Estimated by a model fitted to DFT

Formula, Space group, System, Theory, Migration barrier [eV]
corundum Al2O3, R-3c, "Fe_i migration, charge state 0", ML-predicted r2SCAN meta-GGA, 2.04
3C-SiC, F-43m, "I_i migration, charge state -1", ML-predicted r2SCAN meta-GGA, 1.46